Predictions of a model fitted to DFT (not simulated directly).

ML-r2SCAN+rVV10 gives C12H11Mo3OP (P-1) a splitting between the lowest and second-lowest conduction bands of 0.05 eV.

ML-r2SCAN predicts that Na3Ca2H7 (I4/mmm) has a splitting between the lowest and second-lowest conduction bands of 0.24 eV.

ML-r2SCAN+rVV10 predicts that KPaAs2 (R-3m) has a splitting between the lowest and second-lowest conduction bands of 0.13 eV.

ML-r2SCAN+rVV10 gives Cs<sub>2</sub>ZnPdS<sub>4</sub> (cesium zinc palladium sulfide) (Fddd) a splitting between the lowest and second-lowest conduction bands of 0.08 eV.

ML-r2SCAN+rVV10 gives Ca2Hf3S8 (C2/m) a splitting between the lowest and second-lowest conduction bands of 0.21 eV.

ML-r2SCAN+rVV10 gives C<sub>14</sub>H<sub>13</sub>ClO<sub>4</sub> (Cmm2) a splitting between the lowest and second-lowest conduction bands of 0.01 eV.

ML-r2SCAN+rVV10 gives ClCsK<sub>2</sub>Te (Cmcm) a splitting between the lowest and second-lowest conduction bands of 0.79 eV.

ML-r2SCAN+rVV10 gives C<sub>13</sub>H<sub>15</sub>ClO<sub>7</sub> (P1) a splitting between the lowest and second-lowest conduction bands of 0.27 eV.

ML-r2SCAN+rVV10 gives C<sub>4</sub>H<sub>6</sub>N<sub>11</sub>NaO<sub>2</sub> (C2/c) a splitting between the lowest and second-lowest conduction bands of 0.01 eV.

ML-r2SCAN+rVV10 gives ScNpSe<sub>4</sub> (scandium neptunium selenide) (Pnna) a splitting between the lowest and second-lowest conduction bands of 0.01 eV.

ML-r2SCAN+rVV10 gives C<sub>15</sub>H<sub>19</sub>IN<sub>2</sub>OSe (P-1) a splitting between the lowest and second-lowest conduction bands of 0.07 eV.

ML-r2SCAN predicts that Be<sub>2</sub>GeP<sub>4</sub>Sn (I-4) has a splitting between the lowest and second-lowest conduction bands of 0.16 eV.

ML-r2SCAN+rVV10 predicts that C<sub>6</sub>H<sub>7</sub>CdTe<sub>2</sub>NO (P-1) has a splitting between the lowest and second-lowest conduction bands of 0.15 eV.

ML-r2SCAN predicts that CaAlNpO<sub>6</sub> (calcium aluminum neptunium oxide) (P-31c) has a splitting between the lowest and second-lowest conduction bands of 0.01 eV.

ML-r2SCAN+rVV10 gives Cl<sub>7</sub>F<sub>7</sub>Ga<sub>4</sub>O<sub>2</sub>Sb<sub>2</sub> (P4/mmm) a splitting between the lowest and second-lowest conduction bands of 0.19 eV.

ML-r2SCAN+rVV10 gives La2SbN (Pnma) a splitting between the lowest and second-lowest conduction bands of 0.05 eV.